Estimates from a network trained on simulations for real and hypothetical materials (not calculations):

## tetragonal AlGaZnSiAs4 (space group I-4), temperature: 300
ML-DFT (r2SCAN) results
mean lattice thermal conductivity with one isotope of each element at 300 K by the Boltzmann equation in r2SCAN: 27.7 W/(m K)

## Mo(110) deposited on layered boron nitride-type BN(0001)
ML-r2SCAN+rVV10 results
remark: this method failed a lab check
work of separation: 0.81 J/m²

## In0.75Ga0.25As0.1875P0.8125/MgS0.9375Se0.0625 on GaAs(001)
ML-HSE06 + SOC results
remark: this method failed a lab check
hole barrier from the first layer into the second: 2.15 eV

## LiPr(SO4)2 (space group P-1)
ML-DFT (r2SCAN) results
electronic permittivity: 2.79

## Mn5SnTi12O36 (space group C2/m)
ML-DFT (r2SCAN) results
bulk modulus: 219 GPa

## tetragonal VAlO4 (space group I41/a), antisite vanadium on the Al sublattice
ML-hybrid DFT (HSE06) results
remark: further charges may be stable
transition level above valence band (+1/0): 2.04 eV

## In3AsP2 (space group Cc), O on P's site, in the growth that favours it most
ML-r2SCAN+rVV10 with HSE06 band edges results
remark: further charges may be stable
formation energy with Fermi level in mid gap: 1.44 eV

## BeZn(SO4)2 (space group P21/c)
ML-DFT (r2SCAN) results
mean electron mass: 0.57 electron masses